Machine-learning estimates, not calculations

Compound & Theory & Remark & Work of separation [J/m²] \\
\hline
BiOCl(001)/Pt(111) interface & estimated r2SCAN+rVV10 & this method failed a lab check: a work of adhesion's change between two substrates & 0.47 \\